Fr2RuTe2 (Immm, orthorhombic); ML-r²SCAN+rVV10; m_h 1.81 m₀
Rh2GaAs (P21, monoclinic), (001) surface; ML-r²SCAN+rVV10; vacuum work function 4.72 eV
monolayer WSSe (Se side down) on In(101); ML-r²SCAN+rVV10 with HSE06 band edges (remark: this method failed a lab check); n-type barrier height 0.70 eV
Ta3Ni3Te10Pd5Ru3 (Pnma, orthorhombic); ML-r²SCAN+rVV10; E_f -0.35 eV/atom
Lu70B30 amorphous alloy; ML-DFT-r2SCAN (remark: a learned potential made the glass); mass density 10.46 g/cm³
3C-SiC(110) with a Ni2B overlayer; ML-DFT-r2SCAN; interfacial energy 2.01 J/m^2
CuNi2Sn3F18 (F-43m); ML-r²SCAN+U and HSE06; static relative permittivity 5.36
BaCuPdInPb (P4/nmm, tetragonal), (112) surface; ML-DFT-r2SCAN; surface energy σ 0.66 J/m^2
ScH2 on AlGaN2(10-10); ML-r²SCAN with HSE06 band edges (remark: this method failed a lab check); n-type barrier height 1.59 eV
Ca3CdO4 (R-3m, rhombohedral); ML-DFT-r2SCAN; ε_∞ 3.87
Ta4Ni9Ge12Mo4Pd3 (I4/mcm, tetragonal); ML-DFT-r2SCAN; E_f -0.30 eV/atom
LiIn2Co (C2/c, monoclinic); ML-r²SCAN+rVV10; shear modulus μ 36.2 GPa